Estimated by a model fitted to DFT

CuAu(110) covered by Al(110) by ML-predicted r2SCAN+rVV10 => work of separation (WoS) 2.56 J/m^2
Cs2S(100) covered by HfB12(100) by ML-predicted r2SCAN+rVV10 (remark: this method failed a lab check: work of separation) => work of separation (WoS) 0.61 J/m^2
C2/m Sc2Si2O7(110) on Fm-3m AgBr(111) by ML-predicted r2SCAN+rVV10 => work of separation (WoS) 0.4 J/m^2
InGaO3(10-12) covered by TlI(111) by ML-predicted r2SCAN+rVV10 => work of separation (WoS) 0.56 J/m^2
Pnma NiSi(001) on I4/mmm SrGa4(101) by ML-predicted r2SCAN+rVV10 => work of separation (WoS) 2.12 J/m^2
RuAl2(101) covered by MoP2(010) by ML-predicted r2SCAN+rVV10 (remark: this method failed a lab check: work of separation) => work of separation (WoS) 2.17 J/m^2
RbGeI3(100) covered by Rh2P(100) by ML-predicted r2SCAN+rVV10 (remark: this method failed a lab check: work of separation) => work of separation (WoS) 1.94 J/m^2
GaSb(111)B covered by Bi2Te2Se(0001) by ML-predicted r2SCAN+rVV10 => work of separation (WoS) 0.33 J/m^2